# A fitted model's guesses (not first-principles results)

ML-HSE06 gives ordered Ga2.5Al1.5F11 (space group P1, No. 1) an estimated band gap of 5.92 eV.

ML-HSE06 predicts that Mg8NbSb3N12 (space group P2) has an estimated band gap of 3.00 eV.

ML-HSE06 predicts that Ba3O12PbSn4 (space group P4mm, No. 99) has an estimated band gap of 2.62 eV.

ML-HSE06 predicts that MgO3Pt (space group Cmcm, No. 63) has an estimated band gap of 3.39 eV.

ML-HSE06 predicts that RbC3ON4H (space group Fdd2, No. 43) has an estimated band gap of 4.32 eV.

ML-HSE06 predicts that AsO5Sb (space group P4_12_12, No. 92) has an estimated band gap of 3.89 eV.

ML-HSE06 gives AuGaTe2 (space group Ibam) an estimated band gap of 0.82 eV.

ML-HSE06 predicts that Ba4Bi3O12Sr (space group Im-3m, No. 229) has an estimated band gap of 0.00 eV.

ML-HSE06 gives N2ThY (space group I4_1/amd, No. 141) an estimated band gap of 0.00 eV.

an ML model of an optimally tuned hybrid with spin-orbit coupling predicts that Ga2P4ScY (space group P4/m, No. 83) has an estimated band gap of 0.54 eV.

ML-HSE06 gives BCl10Na5Pb (space group Cmcm, No. 63) an estimated band gap of 5.23 eV.

ML-HSE06 gives AgCu2Ga8 (space group C2/m, No. 12) an estimated band gap of 0.00 eV.

ML-HSE06 gives ordered MoAs1.5P0.5 (space group Cm, No. 8) an estimated band gap of 0.00 eV.

ML-DD-r²SCANH gives Li5GaO4 (space group Pmmn) an estimated band gap of 7.99 eV.

ML-HSE06 predicts that CuLi7Rh7Se30 (space group Cm, No. 8) has an estimated band gap of 0.00 eV.

ML-HSE06 predicts that Ba3Hf2NbO12Sb (space group Cm, No. 8) has an estimated band gap of 4.34 eV.

ML-HSE06 gives CeRb3Sc2Te6 (space group C2/m, No. 12) an estimated band gap of 2.21 eV.

ML-HSE06 gives Se2Tl (space group P-3m1, No. 164) an estimated band gap of 0.00 eV.

ML-HSE06 gives Bi2O5Ti (space group Cmc2_1, No. 36) an estimated band gap of 3.93 eV.

ML-HSE06 predicts that Ge4H4N4Sb2Te (space group Pbcn, No. 60) has an estimated band gap of 1.71 eV.

ML-HSE06 gives N4Sb2Sc12Se3 (space group R-3m, No. 166) an estimated band gap of 0.00 eV.

ML-HSE06 gives CdNa2S2 (space group P3m1, No. 156) an estimated band gap of 2.32 eV.

ML-G0W0 with spin-orbit coupling gives HgCd2BeTe4 (space group P-1) an estimated band gap of 1.63 eV.

ML-HSE06 gives BrH10O2P14Y (space group Cc, No. 9) an estimated band gap of 3.32 eV.

ML-HSE06 gives FH2NZn (space group Pmm2, No. 25) an estimated band gap of 4.64 eV.

ML-HSE06 predicts that LuBi15Zr16O56 (space group R-3m) has an estimated band gap of 3.92 eV.

ML-DD-r²SCANH with spin-orbit coupling predicts that GeNaO3 (space group Pnma, No. 62) has an estimated band gap of 4.52 eV.

ML-GW (G0W0@r²SCAN) gives K2GeO2S (space group C2/m) an estimated band gap of 5.73 eV.

ML-HSE06 gives Cl4F2Na2Ta (space group C2/m, No. 12) an estimated band gap of 2.48 eV.

ML-HSE06 gives FInO3Se (space group P2_1/m, No. 11) an estimated band gap of 4.71 eV.

ML-HSE06 gives Al5Ba9Li3O12Te6 (space group Amm2, No. 38) an estimated band gap of 2.96 eV.

ML-HSE06 gives Hf2LaO7Y (space group P-1, No. 2) an estimated band gap of 5.95 eV.